Learned estimates of DFT results for possibly hypothetical materials.

With ML-r2SCAN+rVV10 shifted to the HSE06 gap, we obtain for VBr2 (Pbca) a n_c(589 nm) of 2.0. Calculations on BaSrNiWO6 (P-1) with ML-r2SCAN shifted to the HSE06 gap yield a n_c(589 nm) of 2.2. Calculations on BaLuAgTe2S (P21, no. 4) with ML-r2SCAN+rVV10 shifted to the HSE06 gap yield a n_c(589 nm) of 3.0. With ML-r2SCAN shifted to the HSE06 gap, we obtain for Ga2CuO4 (P4/ncc, no. 130) a n_c(589 nm) of 1.9. With ML-r2SCAN+U shifted to the HSE06 gap, we obtain for Mn2ZrMoO8 (Cmmm, no. 65) a n_c(589 nm) of 2.7. With ML-r2SCAN+rVV10 shifted to the HSE06 gap, we obtain for Fr2K3NaSr3Sb4 (P63/mmc) a n_c(589 nm) of 3.6. Calculations on K2MgSe2 (Ibam, no. 72) with ML-r2SCAN+rVV10 shifted to the HSE06 gap yield a n_c(589 nm) of 2.0. With ML-r2SCAN+rVV10 shifted to the HSE06 gap, we obtain for La2YCuGe20Te7Os (C2/c, no. 15) a n_c(589 nm) of 4.9.